At the ML-r2SCAN+rVV10 level, amorphous Sn<sub>14</sub>Te<sub>82</sub>Se<sub>4</sub> (at.%) (remark: a learned potential made the glass) shows a density of 5.88 g/cm³.